compound & space group & system & method & remark & result \\
\hline
Ti2Rh3Si & P63/mmc & (11-28) surface & ML-r2SCAN & - & WF 4.24 eV \\
amorphous Ge25Sb4Se71 & - & - & ML-r²SCAN with HSE06's shift & a learned potential made the glass; this method failed a lab check & predicted Tauc band gap 1.70 eV \\
Ga72Sn11Hf9As8 amorphous alloy & - & - & ML-r²SCAN+rVV10 & a learned potential made the glass & E 69 GPa \\
amorphous Si62Al20La18 oxynitride with 36% N & - & - & ML-r2SCAN & a learned potential made the glass & per-atom formation energy -2.39 eV per atom \\
Y3Zr6FeSi6Pt & I4/mmm, #139 & - & ML-r2SCAN & - & ρ(300 K) 97 μΩ cm \\
P-6m2 TaN(10-11) on P4/mcc NbTe4(100) & - & - & ML-r²SCAN+rVV10 & this method failed a lab check & work of separation (WoS) 2.36 J/m^2 \\
a-Se51As28Te15Ga6 & - & - & ML-r²SCAN+D3 & a learned potential made the glass & per-atom formation energy -0.07 eV per atom \\
AlAsP (25% P)/SiGe (75% Ge) heterojunction on a (110) Ge substrate & - & - & ML-HSE06 + SOC & this method failed a lab check & band offset VBM(AlAs0.75P0.25) − VBM(Si0.25Ge0.75) -1.16 eV \\
Hf3Nb2Zn2Se2O19 & P21 & - & ML-r2SCAN & - & optical dielectric constant calculated with r2SCAN 4.39 \\
SrZrO3/PbSnO3 on Sr0.5Pb0.5Hf0.5Sn0.5O3(001) & - & - & an ML model of a dielectric-dependent hybrid + SOC & this method failed a lab check & band offset CBM(PbSnO3) − CBM(SrZrO3) -1.90 eV \\
Ge/InGaAs (18.75% In) heterojunction on a (001) GaAs substrate & - & - & ML-HSE06 + SOC & this method failed a lab check & band offset VBM(Ge) − VBM(In0.1875Ga0.8125As) 0.47 eV \\
Tl2Ho4O9 & C2/m, #12 & - & ML-r²SCAN+rVV10 & - & me* 0.49 m₀ \\
AgGaSe2(101) (I-42d) with an Au(111) (Fm-3m) overlayer & - & - & ML-r²SCAN+rVV10 & this method failed a lab check & work of separation (WoS) 1.03 J/m^2 \\
NaLiNpS3 & P21/m & (10-1) surface & ML-r²SCAN+rVV10 & - & VBM depth below vacuum 4.64 eV \\
amorphous Al33Te47Sb20 & - & - & ML-r²SCAN+rVV10 & a learned potential made the glass & material density 4.97 g cm⁻³ \\
ZnO(0001)B (P6_3mc) with an Al(111) (Fm-3m) overlayer, coincidence cell 4 & - & - & ML-r²SCAN+rVV10 & this method failed a lab check & work of separation (WoS) 2.38 J/m^2 \\
LiGa3P2Se2 & P-4m2 & Li and Ga on each other's sites, charge: 0 & ML-r²SCAN+rVV10 & - & total energy change on exchanging the positions of two nearby atoms 1.12 eV \\
a-La2O3-Ta2O5-SiO2-HfO2 (molar ratio 72.2:13:11.1:3.7) & - & - & ML-r²SCAN+rVV10 & a learned potential made the glass & material density 6.49 g cm⁻³ \\
NiZnMgB2 & P4/mbm, #127 & - & ML-PBEsol & - & predicted Eg 0.00 eV \\
ZnW5Ag2B2 & Cmcm, #63 & - & ML-r2SCAN & - & ΔHf -0.03 eV per atom \\
C16F38I2Br4O2 & P-1 & - & ML-r²SCAN+rVV10 & - & me* 12.7 m₀ \\
Zn5Tl10Si3Ge2P20 & P2_1, #4 & - & ML-r2SCAN & - & effective mass (holes) 0.48 m₀ \\
GaSc3B & Pm-3m, #221 & - & ML-r2SCAN & - & shear modulus μ 58 GPa \\
P4/mmm TiAl(110) on Fm-3m NaBr(110), fit 2 & - & - & ML-r²SCAN+rVV10 with HSE06 band edges & this method failed a lab check & ΦBn 1.27 eV \\